Calculated results with some random noise added

| Crystal | Symmetry | System | Functional | Result |
|---|---|---|---|---|
| 4H-SiC | - | Al-B pair (Al_{Si}–B_{C}) | approximate HSE06 | transition level (4+/0) above E_v 0.26 eV |
| monoclinic HfO2 | P21/c | Si-vacancy pair (Si_{Hf}–V_{O}) | approximate HSE06 | pairing energy (> 0 is attractive) for (Si_{Hf}-V_{O})′ formed from Si_{Hf}′ + V_{O}× 0.87 eV |
| corundum (Al2O3) | - | N-Zr pair (N_{O}–Zr_{Al}) | approximate HSE06 | pairing energy (> 0 is attractive) for (N_{O}-Zr_{Al})′′ formed from N_{O}′ + Zr_{Al}′ -0.56 eV |